Neural-network predictions.

[ML-r²SCAN+rVV10] Pnma YCrO₃ (110) with an Ibam Ba₂ZnSb₂ (010) overlayer (remark: this method failed a lab check): work of separation = 1.10 J/m²
[ML-r²SCAN+rVV10] P6/mmm TaB2(0001) on Pm-3m SrTiO3(100) (remark: this method failed a lab check): work of separation = 2.76 J/m²
[ML-r²SCAN+rVV10] Fddd Ag₂SO₄ (011) with a Pnma CaZrO₃ (001) overlayer (remark: this method failed a lab check): work of separation = 1.24 J/m²
[ML-r²SCAN+rVV10] C2/m Pt3Si(110) on P63mc InN(10-10) (remark: this method failed a lab check): work of separation = 2.56 J/m²
[ML-r²SCAN+rVV10] Cmce Ba₅Sb₄ (100) with a P6₃/mmc Tb (0001) overlayer (remark: this method failed a lab check): work of separation = 1.69 J/m²
[ML-r²SCAN+rVV10] F-43m ZnS (100) with an Ibam Na₃AgO₂ (112) overlayer, coincidence cell 2 (remark: this method failed a lab check): work of separation = 1.33 J/m²
[ML-r²SCAN+rVV10] F-43m CuBr(110) on Pm-3m NbRh3(100) (remark: this method failed a lab check): work of separation = 2.22 J/m²
[ML-r²SCAN+rVV10] Fd-3m Gd₂Ti₂O₇ (110) with a F-43m AlP (110) overlayer (remark: this method failed a lab check): work of separation = 0.99 J/m²